Estimates, from a fitted model

# ML-estimated volume per atom [Å³]; ML-estimated melting point [K]; ML-estimated bulk modulus [GPa]; ML-estimated hardness [gigapascals]; ML-estimated Debye temperature Θ_D [K]
CsCdC3N3O3 16.68, 677, 20.0, 2.15, 203
Sm3PdSb5 26.0, 1602, 78, 2.83, 225
LiHgC3N3O3 13.72, 511, 19.0, 1.86, 216
Ni2SnO4 10.77, 2086, 189, 8.7, 494
Ba5LaTaW2O15 15.05, 1885, 94, 5.9, 317
P2Si4Ru5 13.37, 1730, 200, 11.6, 457
C12H9VOS2 11.73, 562, 11.6, 2.20, 260
SrSiCuH2O5 10.89, 1245, 73, 5.7, 446
TbH2TeO5F 11.45, 1119, 82, 3.26, 365
IrPb2O4 14.94, 1221, 95, 3.94, 222
In2Na2O6Si 13.14, 1528, 92, 5.5, 420
K3Nb2SiS11 24.8, 989, 19.9, 1.58, 229
YSbH5NO5 10.28, 786, 45.4, 2.10, 336
Sr2V2AlHO9 (P2_1/m, No. 11) 12.56, 1396, 82, 6.1, 462
Ba2GeS5 26.7, 1475, 37.2, 2.24, 230
TiBCNH3Br3 18.23, 569, 11.9, 2.00, 192
C5ClCrO5 17.52, 743, 19.2, 3.11, 273
YbCd2Si2 20.9, 1146, 70, 4.10, 259
Dy2AsClO4 15.87, 1629, 84, 4.15, 313
Ni2P3H17C4Te2O9 10.78, 576, 21.0, 2.08, 287
Ba2RbAgCO5 17.75, 1294, 51, 3.02, 238
LuHBr 19.00, 1263, 34.7, 2.80, 217
CsCuF3 16.98, 964, 30.2, 2.09, 228
HgHN 14.49, 555, 32.6, 1.78, 159